Neural-network predictions for materials that may not exist (not calculations):

ML-DFT-r2SCAN predicts that AuCoZr₄ in P4/mmm has an electrical resistivity times electron MFP of 18.4 ×10⁻¹⁶ Ω m².
ML-DFT-r2SCAN gives Ni₄Sr₃ in Immm an electrical resistivity times electron MFP of 24.0 ×10⁻¹⁶ Ω m².
ML-DFT-r2SCAN gives Au₃Pd₅ in P3̄ an electrical resistivity times electron MFP of 11.2 ×10⁻¹⁶ Ω m².
ML-DFT-r2SCAN gives CdMgLi in Cmcm an electrical resistivity times electron MFP of 12.8 ×10⁻¹⁶ Ω m².
ML-DFT-r2SCAN gives Mo₉Se₁₁ in P6₃/m an electrical resistivity times electron MFP of 88 ×10⁻¹⁶ Ω m².
ML-DFT-r2SCAN gives Co₉WNb₂ in P4/mmm an electrical resistivity times electron MFP of 16.0 ×10⁻¹⁶ Ω m².
ML-DFT-r2SCAN gives W₃Ti₂N₅ in C2 an electrical resistivity times electron MFP of 19.1 ×10⁻¹⁶ Ω m².
ML-DFT-r2SCAN predicts that AlAuAgSc in F4̄3m has an electrical resistivity times electron MFP of 13.6 ×10⁻¹⁶ Ω m².
ML-DFT-r2SCAN predicts that Y2AgAl in Amm2 has an electrical resistivity times electron MFP of 19.5 ×10⁻¹⁶ Ω m².
ML-DFT-r2SCAN predicts that PtCo₂Ga₆Al₅Mg in P4/mmm has an electrical resistivity times electron MFP of 16.5 ×10⁻¹⁶ Ω m².
ML-DFT-r2SCAN predicts that ZnAuRh in P6₃/mmc has an electrical resistivity times electron MFP of 16.3 ×10⁻¹⁶ Ω m².
ML-DFT-r2SCAN gives TiSrSbAs in P3̄m1 an electrical resistivity times electron MFP of 63.4 ×10⁻¹⁶ Ω m².
ML-DFT-r2SCAN gives GaIr₄Y₅ in P4/mmm an electrical resistivity times electron MFP of 21.3 ×10⁻¹⁶ Ω m².
ML-DFT-r2SCAN predicts that Ca₄Mn₉B₂Pd₃O₂ in I4̄ has an electrical resistivity times electron MFP of 51.8 ×10⁻¹⁶ Ω m².
ML-DFT-r2SCAN gives Ca3Sc4Co2 in C2/m an electrical resistivity times electron MFP of 37.7 ×10⁻¹⁶ Ω m².
ML-DFT-r2SCAN predicts that Ce in Cmcm has an electrical resistivity times electron MFP of 10.1 ×10⁻¹⁶ Ω m².